Rough figures, taken from calculations and perturbed at random

Compound, Space group, Case, Functional, Remark, Result
polar orthorhombic hafnium dioxide, Pca2_1, Mg–H complex (Mg_Hf–H_i), approximate HSE, the host may rearrange around Mg_Hf–H_i(+2); a lower state of Mg_Hf–H_i(+2) may be missing; the host may rearrange around Mg_Hf(+1), "binding energy Eb (Mg_Hf[+] + H_i[+] ⇌ (Mg_Hf-H_i)[2+], > 0 is attractive) 0.38 eV"
4H-carborundum, P6_3mc, B–vacancy complex (B_Si–V_C), approximate HSE, -, "binding energy Eb (neutral defects, > 0 is attractive) 3.15 eV"
bixbyite In2O3, Ia-3, Ge on In's site next to Ge on In's site, approximate HSE, -, "binding energy Eb (Ge_In[+] + Ge_In[+] ⇌ (Ge_In-Ge_In)[2+], > 0 is attractive) -0.5 eV"
diamond cubic elemental silicon, -, Ge–Cr complex (Ge_Si–Cr_i), approximate HSE, -, "binding energy Eb (Fermi level at the valence band maximum, > 0 is attractive) 0.05 eV"